Values estimated by a neural network for real and hypothetical materials

Calculations on Tl2VHgBr3Cl6 (space group I4mm) with ML-r2SCAN+U+rVV10 shifted to the HSE06 gap yield an ordinary-ray index of refraction at a wavelength of 589 nm of 2.31.

With ML-r2SCAN shifted to the HSE06 gap, we obtain for Mg4As2O (space group I-42d) an ordinary-ray index of refraction at a wavelength of 589 nm of 3.24.

Calculations on AcFeAsH (space group P3m1) with ML-r2SCAN shifted to the HSE06 gap yield an ordinary-ray index of refraction at a wavelength of 589 nm of 4.25.

With ML-r2SCAN shifted to the HSE06 gap + spin-orbit coupling, we obtain for BiSnTaO6 (space group P-31c) an ordinary-ray index of refraction at a wavelength of 589 nm of 2.33.

Calculations on CaPdF6 (space group R-3m) with ML-r2SCAN shifted to the HSE06 gap yield an ordinary-ray index of refraction at a wavelength of 589 nm of 1.76.

Calculations on CsRbSn2Bi2 (space group P3m1) with ML-r2SCAN+rVV10 shifted to the HSE06 gap yield an ordinary-ray index of refraction at a wavelength of 589 nm of 4.39.

With ML-r2SCAN shifted to the HSE06 gap, we obtain for Li3BeF5 (space group I4/mcm) an ordinary-ray index of refraction at a wavelength of 589 nm of 1.39.

Calculations on SrGaAlS4 (space group P4/nbm) with ML-r2SCAN shifted to the HSE06 gap yield an ordinary-ray index of refraction at a wavelength of 589 nm of 2.16.

With ML-r2SCAN shifted to the HSE06 gap, we obtain for Sn3N4 (space group P31c) an ordinary-ray index of refraction at a wavelength of 589 nm of 2.59.

With ML-r2SCAN shifted to the HSE06 gap, we obtain for Cr2Hf2O5Se2 (space group I4/mmm) an ordinary-ray index of refraction at a wavelength of 589 nm of 2.87.

Calculations on cesium trifluoride (CsF3) (space group I4/mcm) with ML-r2SCAN shifted to the HSE06 gap yield an ordinary-ray index of refraction at a wavelength of 589 nm of 1.56.

Calculations on TlBSe2 (space group I-42d) with ML-r2SCAN shifted to the HSE06 gap yield an ordinary-ray index of refraction at a wavelength of 589 nm of 3.32.

With ML-r2SCAN+rVV10 shifted to the HSE06 gap, we obtain for CsTl2CeCl6 (space group R3) an ordinary-ray index of refraction at a wavelength of 589 nm of 1.71.

Calculations on Ba4TiAs4 (space group P4_2/nmc) with ML-r2SCAN+rVV10 shifted to the HSE06 gap yield an ordinary-ray index of refraction at a wavelength of 589 nm of 3.60.

With ML-r2SCAN+U shifted to the HSE06 gap, we obtain for Ca3Fe2W2S12 (space group R3m) an ordinary-ray index of refraction at a wavelength of 589 nm of 3.30.

With ML-r2SCAN shifted to the HSE06 gap, we obtain for Na3Y3ZrS8 (space group R-3m) an ordinary-ray index of refraction at a wavelength of 589 nm of 2.49.